Estimates from a network trained on simulations for real and hypothetical materials (not simulated directly):

formula & space group & method & largest harvesting figure [GPa] \\
\hline
orthorhombic Ra$_2$BiVO$_6$ & Cmc2$_1$ & ML-r²SCAN & 1.35 \\
triclinic Ba$_4$NaZr$_{10}$Ge$_3$N$_{20}$ & P1 & ML-r²SCAN & 3.56 \\